# ML estimates

formula; symmetry; functional; remark; result
CuZn(110)/1L-ZrNCl junction; -; ML-r²SCAN+rVV10; -; rigid work of separation 0.28 J/m2
Ti2Co10Ir5Pd3; #10; ML-DFT (r2SCAN); -; resistivity ρ at 300 K 28.8 μΩ cm
F-43m AlP(110) deposited on P-4m2 HgCdTe2(100) [zincblende (110)]; -; ML-r²SCAN+rVV10 with HSE06 band edges; -; ΔE_v (AlP relative to HgCdTe2) -0.73 eV
Nb4N3; #65; ML-DFT (r2SCAN); -; resistivity ρ at 300 K 37.4 μΩ cm
NbN(100)/1L-BiOI junction; -; ML-r²SCAN+rVV10 with HSE06 band edges; this method failed a lab check; electron barrier height -0.77 eV
Sr4ZnIr3O12; #51; ML-r²SCAN+U; -; unscreened plasma frequency 1.30 eV
monolayer PdS2 on ZrN(100); -; ML-r²SCAN+rVV10; -; rigid work of separation 2.77 J/m2
a-SiTaAlOx (Si:Ta:Al = 46:30:24); -; an ML model of a learned potential; -; mass density 3.79 g cm⁻³